Predictions of a model fitted to DFT for possibly hypothetical materials (not calculations)

ML-DFT-r2SCAN run on Ni-Ga-Sn compound Ni8GaSn2 [Immm, No. 71] finished: elastic constant (C66) = 89 GPa
ML-DFT-r2SCAN run on yttrium iridium cadmium carbide Y2IrCdC [P4/mmm, No. 123] finished: elastic constant (C66) = 26 GPa
ML-DFT-r2SCAN run on La4CoZn [P21/m] finished: elastic constant (C66) = 14 GPa
ML-DFT-r2SCAN run on yttrium titanium oxide Y4Ti3O12 [P-1, No. 2] finished: elastic constant (C66) = 80 GPa
ML-DFT-r2SCAN run on LiY2Ga5FeC5 [P1, No. 1] finished: elastic constant (C66) = 66 GPa
ML-DFT-r2SCAN run on strontium vanadium boride SrV4B4 [P4_2/n, No. 86] finished: elastic constant (C66) = 118 GPa
ML-DFT-r2SCAN run on cesium potassium barium oxide Cs3KBa4O9 [Cmmm, No. 65] finished: elastic constant (C66) = 22 GPa
ML-r2SCAN+rVV10 run on C12H14CdF2N2 [P21/c] finished: elastic constant (C66) = 6 GPa
ML-DFT-r2SCAN run on yttrium vanadium ruthenium silicide Y2VRu5Si2 [P4/mbm, No. 127] finished: elastic constant (C66) = 98 GPa
ML-DFT-r2SCAN run on CaLaScAl [P4/mmm] finished: elastic constant (C66) = 33 GPa
ML-DFT-r2SCAN run on Ba-Ta-Ir-Al compound BaTaIr2Al [P4/mmm, No. 123] finished: elastic constant (C66) = 47 GPa
ML-DFT-r2SCAN run on Ba-Zn-In-Sn compound Ba2ZnIn3Sn4 [P-4m2, No. 115] finished: elastic constant (C66) = 13 GPa
ML-DFT-r2SCAN run on Fe4ZrIn3 [P4/mmm] finished: elastic constant (C66) = 57 GPa
ML-DFT-r2SCAN run on Sr-In-Sn-Rh compound Sr2In6Sn6Rh [I-4m2, No. 119] finished: elastic constant (C66) = 12 GPa
ML-r2SCAN+rVV10 and r2SCAN run on Ac5AlTe8 [Cc] finished: elastic constant (C66) = 20 GPa
ML-DFT-r2SCAN run on strontium gold oxide SrAuO2 [C2/m, No. 12] finished: elastic constant (C66) = 31 GPa